Estimated by a model fitted to DFT

ML-predicted HSE06 run on 4H-SiC in P63mc, substitutional Cl on the C sublattice paired with a Cu interstitial (remark: shallow levels aren't counted) finished: thermodynamic charge transition level (+2/+1) from the valence band = 2.21 eV
estimated HSE06 run on α-aluminium oxide, phosphorus dopant on an oxygen site adjacent to the vanadium interstitial (remark: shallow levels aren't counted) finished: E(6+/5+) - E_VBM = 0.95 eV
ML-HSE06 run on silicon, Ag_Si-Cl_i pair (remark: shallow levels aren't counted) finished: transition level above valence band (+1/0) = 0.38 eV
estimated HSE06 run on monoclinic HfO2 in P21/c, 1NN complex of Br at a site normally held by O with Zr occupying one Hf site (remark: shallow levels aren't counted) finished: location of ε(0/-1) above the valence band edge = 5.18 eV